Machine-learning estimates for real and hypothetical materials (not simulated directly).

With ML-r²SCAN+rVV10, we obtain for Cs2PdCl2F2 (space group Cmmm) an effective mass of electrons of 1.88 m_0.